Calculated results with some random noise added

At the approximate HSE level, Hf on Zr's site next to Hf on Zr's site in monoclinic ZrO2 in P21/c shows a binding energy of the complex for Fermi level at the host's own trapped hole's level (positive if bound) of -0.04 eV.
According to approximate HSE, Si migration by the vacancy mechanism in SnO2 in P42/mnm (rutile, on Sn's site, paired with a vacancy of Sn, charge -4) has a migration barrier E_m in the [0 0 1] direction of 2.26 eV.